Estimated by a model fitted to DFT

At the estimated DFT-HSE06 level, the fluorine-calcium pair (F_i–Ca_W) in 2H-WS2 shows a binding energy of the complex for Ca_W (q = 0) + F_i (q = -1) + h⁺ → (Ca_W–F_i) (q = 0) (energy released on pairing) of 1.09 eV.

At the estimated DFT-HSE06 level, B on Si's site next to interstitial N in 4H-SiC in P63mc shows a binding energy of the complex for B_Si (q = -1) + N_i (q = +1) → (B_Si–N_i) (q = 0) (energy released on pairing) of 2.27 eV.

According to ML-estimated DFT-HSE06, the oxygen-nitrogen pair (O_i–N_O) in monoclinic Ga2O3 has a binding energy of the complex for N_O (q = +3) + O_i (q = +1) → (N_O–O_i) (q = +4) (energy released on pairing) of 1.32 eV.

According to estimated DFT-HSE06, C on Si's site next to interstitial Cr in zinc-blende SiGe in F-43m (an ordered alloy) has a binding energy of the complex for neutral defects (energy released on pairing) of 0.4 eV.

At the ML-DFT-HSE06 level, Ca on Hf's site next to interstitial Na in monoclinic HfO2 in P21/c shows a binding energy of the complex for Fermi level at the host's own trapped hole's level (energy released on pairing) of 0.25 eV.

According to ML-predicted DFT-HSE06, Sr on Zn's site next to a vacancy of In in InGaZnO4 in P2/m (an ordered alloy) has a binding energy of the complex for neutral defects (energy released on pairing) of 0.79 eV.

According to ML-predicted DFT-HSE06, the lithium-selenium pair (Li_i–Se_C) in cubic diamond (C) has a binding energy of the complex for Se_C (q = 0) + Li_i (q = 0) → (Se_C–Li_i) (q = 0) (energy released on pairing) of 2.37 eV.

According to ML-DFT-HSE06, the iodine-aluminum pair (I_O–Al_Hf) in tetragonal HfSiO4 in I4_1/amd, #141 has a binding energy of the complex for Fermi level at the conduction band minimum (energy released on pairing) of 0.64 eV.

At the ML-predicted DFT-HSE06 level, Na on Ga's site next to interstitial Na in zinc-blende GaAs in F-43m shows a binding energy of the complex for neutral defects (energy released on pairing) of 1.88 eV.

At the estimated DFT-HSE06 level, the strontium-hafnium pair (Sr_Al–Hf_Al) in theta-Al2O3 shows a binding energy of the complex for Hf_Al (q = 0) + Sr_Al (q = -1) → (Hf_Al–Sr_Al) (q = -1) (energy released on pairing) of 0.29 eV.

At the surrogate DFT-HSE06 level, the tantalum-sulfur pair (Ta_B–S_As) in c-BAs shows a binding energy of the complex for Fermi level in the middle of the gap (energy released on pairing) of 0.52 eV.

At the ML-predicted DFT-HSE06 level, the zirconium-lutetium pair (Zr_In–Lu_In) in bixbyite In2O3 shows a binding energy of the complex for Fermi level at the host's own trapped hole's level (energy released on pairing) of 0.06 eV.

At the estimated DFT-HSE06 level, the germanium-barium pair (Ge_Zr–Ba_Zr) in monoclinic ZrO2 shows a binding energy of the complex for Ba_Zr (q = +1) + Ge_Zr (q = 0) → (Ba_Zr–Ge_Zr) (q = +1) (energy released on pairing) of 1.41 eV.

At the ML-estimated DFT-HSE06 level, the gallium-cadmium pair (Ga_O–Cd_Hf) in monoclinic ordered Hf0.5Zr0.5O2 in Pc, #7 (long-range-ordered alloy) shows a binding energy of the complex for Cd_Hf (q = 0) + Ga_O (q = +5) → (Cd_Hf–Ga_O) (q = +5) (energy released on pairing) of 1.9 eV.

At the estimated DFT-HSE06 level, the iron-carbon pair (Fe_i–C_B) in cubic BN in F-43m, #216 shows a binding energy of the complex for C_B (q = +1) + Fe_i (q = +1) → (C_B–Fe_i) (q = +2) (energy released on pairing) of -0.53 eV.

At the ML-estimated DFT-HSE06 level, the germanium-calcium pair (Ge_La–Ca_La) in hexagonal La2O3 in P-3m1, #164 shows a binding energy of the complex for Ca_La (q = 0) + Ge_La (q = +1) → (Ca_La–Ge_La) (q = +1) (energy released on pairing) of 0.42 eV.

According to ML-predicted DFT-HSE06, the sodium-oxygen pair (Na_i–O_Zr) in zircon-type ZrSiO4 has a binding energy of the complex for O_Zr (q = -3) + Na_i (q = +1) → (O_Zr–Na_i) (q = -2) (energy released on pairing) of 2.8 eV.

At the ML-estimated DFT-HSE06 level, interstitial Li next to interstitial Na in wurtzite AlN in P63mc shows a binding energy of the complex for Li_i (q = -1) + Na_i (q = +1) → (Li_i–Na_i) (q = 0) (energy released on pairing) of 1.38 eV.

According to ML-estimated DFT-HSE06, the nitrogen-boron pair (N_i–B_Si) in beta-Si3N4 in P6_3/m, #176 has a binding energy of the complex for B_Si (q = -1) + N_i (q = 0) → (B_Si–N_i) (q = -1) (energy released on pairing) of 1 eV.

At the estimated DFT-HSE06 level, interstitial Be next to interstitial C in anatase TiO2 in I41/amd shows a binding energy of the complex for Be_i (q = +2) + C_i (q = +2) → (Be_i–C_i) (q = +4) (energy released on pairing) of -0.03 eV.

According to ML-predicted DFT-HSE06, the vacancy-beryllium pair (V_Ge–Be_Ge) in α-quartz GeO2 has a binding energy of the complex for Be_Ge (q = -1) + V_Ge (q = 0) → (Be_Ge–V_Ge) (q = -1) (energy released on pairing) of 1.7 eV.

At the estimated DFT-HSE06 level, Lu on Ga's site next to interstitial C in CuAu-I ordered InGaAs2 in P-4m2 (an ordered alloy) shows a binding energy of the complex for Lu_Ga (q = 0) + C_i (q = +2) → (Lu_Ga–C_i) (q = +2) (energy released on pairing) of 0.3 eV.

At the ML-estimated DFT-HSE06 level, the gallium-carbon pair (Ga_O–C_O) in cubic Y2O3 shows a binding energy of the complex for C_O (q = 0) + Ga_O (q = 0) → (C_O–Ga_O) (q = 0) (energy released on pairing) of 2.87 eV.

At the ML-estimated DFT-HSE06 level, the lithium-fluorine pair (Li_i–F_i) in ZnO shows a binding energy of the complex for F_i (q = -1) + Li_i (q = +1) → (F_i–Li_i) (q = 0) (energy released on pairing) of 0.84 eV.

According to ML-predicted DFT-HSE06, the rhenium-beryllium pair (Re_Ce–Be_Ce) in fluorite CeO2 has a binding energy of the complex for Be_Ce (q = 0) + Re_Ce (q = +3) → (Be_Ce–Re_Ce) (q = +3) (energy released on pairing) of 0.78 eV.

According to ML-DFT-HSE06, Mg on Be's site next to interstitial Cu in wurtzite BeO in P63mc has a binding energy of the complex for Mg_Be (q = 0) + Cu_i (q = -1) → (Mg_Be–Cu_i) (q = -1) (energy released on pairing) of 1.07 eV.

At the ML-DFT-HSE06 level, the carbon-calcium pair (C_i–Ca_Si) in quartz (SiO2) in P3_221, #154 shows a binding energy of the complex for Fermi level in the middle of the gap (energy released on pairing) of 3.03 eV.

According to surrogate DFT-HSE06, the yttrium-calcium pair (Y_Sn–Ca_Sn) in rutile SnO2 in P4_2/mnm, #136 has a binding energy of the complex for Ca_Sn (q = -2) + Y_Sn (q = -1) → (Ca_Sn–Y_Sn) (q = -3) (energy released on pairing) of -0.82 eV.

According to surrogate DFT-HSE06, Sb on Si's site next to Zn on Si's site in diamond cubic Si in Fd-3m has a binding energy of the complex for Fermi level at the valence band maximum (energy released on pairing) of 0.54 eV.

According to ML-predicted DFT-HSE06, the nickel-niobium pair (Ni_i–Nb_Mo) in molybdenite (MoS2) in P6_3/mmc, #194 has a binding energy of the complex for Nb_Mo (q = -1) + Ni_i (q = +1) → (Nb_Mo–Ni_i) (q = 0) (energy released on pairing) of 0.54 eV.

At the ML-estimated DFT-HSE06 level, the cobalt-lithium pair (Co_i–Li_Ga) in GaP shows a binding energy of the complex for Fermi level at the conduction band minimum (energy released on pairing) of 0.91 eV.

At the ML-DFT-HSE06 level, the beryllium-chlorine pair (Be_i–Cl_N) in GaN shows a binding energy of the complex for Cl_N (q = +2) + Be_i (q = +2) → (Cl_N–Be_i) (q = +4) (energy released on pairing) of -1.74 eV.